{"compound": "tetragonal ordered Sr0.5Ca0.5MoO4", "space_group": "#88", "system": "migration of the Sr interstitial, ion charge: 2, path: the easiest", "method": "ML-r²SCAN on a learned potential's paths", "migration barrier [eV]": 0.5}
{"compound": "ScZr2B6", "space_group": "P6/mmm", "system": "Sc migration by the vacancy mechanism, path: the easiest", "method": "ML-r²SCAN on a learned potential's paths", "migration barrier [eV]": 4.2}
{"compound": "NpTlWAuS5", "space_group": "P3", "system": "S migration by the interstitial mechanism, path: the easiest", "method": "ML-r²SCAN+rVV10 on a learned potential's paths", "migration barrier [eV]": 0.6}
{"compound": "tetragonal AgMg2InS4", "space_group": "#121", "system": "Ag diffusion via vacancies, ion charge: 1, path: the easiest", "method": "ML-r²SCAN on a learned potential's paths", "migration barrier [eV]": 1.4}
{"compound": "orthorhombic ZrSnO4", "space_group": "#18", "system": "O diffusion via vacancies, ion charge: -2, path: the easiest", "method": "ML-r²SCAN on a learned potential's paths", "migration barrier [eV]": 1.0}
{"compound": "tetragonal ZrTi2Cd3O9", "space_group": "#99", "system": "migration of the Cd interstitial, ion charge: 2, path: the easiest", "method": "ML-r²SCAN on a learned potential's paths", "migration barrier [eV]": 0.3}
{"compound": "orthorhombic CaGdLuO4", "space_group": "#62", "system": "migration of the Gd interstitial, ion charge: 2, path: the easiest", "method": "ML-HSE06 on a learned potential's paths", "migration barrier [eV]": 1.3}
{"compound": "hexagonal MgRh3", "space_group": "#187", "system": "Rh diffusion via vacancies, path: the easiest", "method": "ML-r²SCAN on a learned potential's paths", "migration barrier [eV]": 1.5}